A fitted model's guesses for possibly hypothetical materials (not calculations):

1. Mn4W3Ga in Pmmm: ML-r2SCAN Drude plasma energy ħΩ_p 3.40 eV
2. Sr6Mg3Ni10Pt5 in P1: ML-r2SCAN Drude plasma energy ħΩ_p 2.10 eV
3. YTh3Ge2Pd4 in Immm: ML-r2SCAN Drude plasma energy ħΩ_p 2.58 eV
4. TmCoGe2 in Cmcm: ML-r2SCAN Drude plasma energy ħΩ_p 4.67 eV
5. MgSn2Bi in P42/nnm: ML-r²SCAN+rVV10 Drude plasma energy ħΩ_p 7.50 eV
6. Mg6Zn4Ga5W5 in Fm-3m: ML-r2SCAN Drude plasma energy ħΩ_p 2.63 eV
7. Ba4Mg3AlAg8 in P-1: ML-r2SCAN Drude plasma energy ħΩ_p 2.92 eV
8. Hf5Ti2BiCN in C2/m: ML-r2SCAN Drude plasma energy ħΩ_p 2.36 eV
9. BaPdPu2S4 in Cmcm: ML-r2SCAN Drude plasma energy ħΩ_p 0.42 eV
10. Sc5Rh4Zr10 in P4/mbm: ML-r2SCAN Drude plasma energy ħΩ_p 1.99 eV
11. Tm2ReB6 in Pbam: ML-r2SCAN Drude plasma energy ħΩ_p 2.25 eV
12. SrCu4Al2 in I4/mcm: ML-r2SCAN Drude plasma energy ħΩ_p 5.07 eV
13. BaLaZn4B2Ir4 in Cmmm: ML-r2SCAN Drude plasma energy ħΩ_p 3.35 eV
14. Zn2Ag4Ni3 in Pnnm: ML-r2SCAN Drude plasma energy ħΩ_p 5.14 eV
15. Hf2FeNi4Pt2 in Pc: ML-r²SCAN+rVV10 Drude plasma energy ħΩ_p 2.72 eV
16. YPdPtAl in P-6m2: ML-r2SCAN Drude plasma energy ħΩ_p 4.92 eV
17. MoFeCoZn in F-43m: ML-r2SCAN Drude plasma energy ħΩ_p 3.39 eV
18. Sr4CaMg3Ti2 in Immm: ML-r2SCAN Drude plasma energy ħΩ_p 1.93 eV
19. MgCrNiZn in F-43m: ML-r2SCAN Drude plasma energy ħΩ_p 4.60 eV
20. NiRhSnTe in P21/m: ML-r2SCAN Drude plasma energy ħΩ_p 3.96 eV
21. Hf2Zn6PtAu5 in P4/mmm: ML-r2SCAN Drude plasma energy ħΩ_p 5.20 eV
22. Ba2Au4ZnGe3 in P-4m2: ML-r2SCAN Drude plasma energy ħΩ_p 4.20 eV
23. Fe5Pt4Ge in Cmmm: ML-r2SCAN Drude plasma energy ħΩ_p 5.05 eV
24. Mg4Pd5Au in P4/mmm: ML-r2SCAN Drude plasma energy ħΩ_p 5.80 eV